Surrogate-model predictions for real and hypothetical materials (not simulated directly):

At the ML-r2SCAN+rVV10 level, Mg₃Al₄SiP₁₄ (space group #4) (remark: without LO-TO splitting) shows a maximum zone-center phonon frequency (no LO-TO splitting) of 513 cm^-1.